Machine-learning estimates for known or invented materials

We ran ML-DFT-r2SCAN on MoMn2C (C2/c) and found that its E_form is 0.02 eV atom⁻¹.